Estimates from a network trained on simulations for materials that may not exist

Compound  Functional  Remark  Valence band lineup (first layer measured from the second layer) [eV]
La0.5Y0.5ScO3/LaGa0.5Sc0.5O3 on KTaO3(001)  an ML model of a dielectric-dependent hybrid with spin–orbit coupling  this method failed a lab check  -0.03
LaScO3/SrSnO3 interface on PbSn0.5Ti0.5O3(001)  an ML model of a dielectric-dependent hybrid with spin–orbit coupling  this method failed a lab check  0.73
KNbO3/NaTa0.25Sb0.75O3 interface on SrTiO3(001)  an ML model of a dielectric-dependent hybrid with spin–orbit coupling  this method failed a lab check  0.65
β-(Al0.125Ga0.875)2O3/β-Al0.75In0.5Ga0.75O3 interface on β-Al1.25In0.25Ga0.5O3(010)  an ML model of a dielectric-dependent hybrid with spin–orbit coupling  this method failed a lab check  -0.05